## B0.43Hf0.3Si0.27O1.785 glass
ML-r²SCAN+rVV10 results
remark: a learned potential made the glass
Young's modulus: 65 GPa

## KBi3O4I2 (Amm2)
ML-r²SCAN results
formation energy: -1.30 eV/atom

## ThUC2 (R-3m)
ML-r²SCAN results
bulk modulus: 146 GPa

## TlScSiSeS3(001) surface (P212121), from the bulk band edges
ML-r²SCAN+rVV10 results
ionization potential: 5.58 eV

## Ru(0001) on Mg-terminated KMgF3(001)
ML-r²SCAN+rVV10 results
remark: this method failed a lab check
work of separation: 0.61 J/m²

## BaYbMgAs2 (Cmc21)
ML-r²SCAN+rVV10 results
plasma frequency: 0.55 eV

## CrSn3Se6 (R3)
ML-HSE results
estimated band gap: 0.00 eV

## Li3SSe (P21/m)
ML-r²SCAN+rVV10 results
bulk modulus: 33.9 GPa

## interface of Ba0.5Ca0.5Zr0.75Ge0.25O3 with K0.5Ag0.5NbO3 on PbTiO3(001)
an ML model of a dielectric-dependent hybrid + SOC results
remark: this method failed a lab check
hole barrier from the first layer into the second: -0.75 eV

## BaBi2SnS6(010) surface (P21/c)
ML-r²SCAN results
surface energy: 0.39 J/m2

## Ba(AsF6)2 (P1), Si on As's site
ML-r²SCAN+rVV10 with HSE06 band edges results
remark: further charges may be stable
transition level above valence band (0/-1): 3.91 eV

## Sn0.55Si0.23Ta0.17In0.05O2.06 glass
ML-r²SCAN+rVV10 results
remark: a learned potential made the glass
density: 5.83 g/cm³

## hexagonal Ti(10-10)/tetragonal CsN3(110)
ML-r²SCAN+rVV10 with HSE06 band edges results
remark: this method failed a lab check
electron barrier: 1.65 eV

## Ge0.14As0.43Se0.06S0.37 glass
ML-r²SCAN+D3 results
remark: a learned potential made the glass
formation energy: -0.07 eV/atom

## Fe6Ni4Ag10Te15 (P21/c)
ML-r²SCAN+rVV10 results
plasma frequency: 1.21 eV

## AuSn on AlN(10-10)
ML-r²SCAN results
interface energy: 1.89 J/m²

## Lu2ScBiO6 (P21/c)
ML-r²SCAN results
mean lattice thermal conductivity with one isotope of each element at 300 K by the Boltzmann equation in r2SCAN: 2.44 W/(m K)

## LiScS2 (R-3m)
ML-r²SCAN+rVV10 results
electron effective mass: 0.61 m_e

## Ge3SrTe4 (I-42m), at 300 K
ML-r²SCAN+rVV10 results
isotopically pure lattice thermal conductivity: 0.64 W/(m K)

## CaMoO4 (I41/a), interstitial H
ML-HSE results
remark: further charges may be stable
transition level above valence band (+1/0): 3.69 eV

## TaGaFeGe (I-43m), Fe and Ge on each other's sites, charge: 0
ML-r²SCAN results
energy to exchange two nearby atoms: 1.73 eV

## Ra3WO6 (R-3)
ML-r²SCAN results
electron effective mass: 0.80 m_e

## interface of In0.125Al0.5Ga0.375As with GaAs0.375P0.625 on GaAs(001)
ML-HSE06 + SOC results
remark: this method failed a lab check
electron barrier from the first layer into the second: -0.08 eV

## trigonal SrSb2O6(10-11) covered by trigonal Te(10-10), fit 2
ML-r²SCAN+rVV10 with HSE06 band edges results
valence offset (film less substrate): 3.56 eV